ML estimates for possibly hypothetical materials:

* Ti<sub>7</sub>Cr<sub>8</sub>PtV<sub>16</sub>(01-3) surface in P-1: ML-DFT-r2SCAN E<sub>vac</sub> − E<sub>F</sub> 4.12 eV
* InZrSb(001) surface in I4/mmm: ML-DFT-r2SCAN E<sub>vac</sub> − E<sub>F</sub> 3.96 eV
* YRh<sub>2</sub>Ga<sub>2</sub>(210) surface in I4/mmm: ML-DFT-r2SCAN E<sub>vac</sub> − E<sub>F</sub> 4.09 eV
* RePSe(110) surface in Pmn2<sub>1</sub>: ML-r2SCAN+rVV10 E<sub>vac</sub> − E<sub>F</sub> 5.04 eV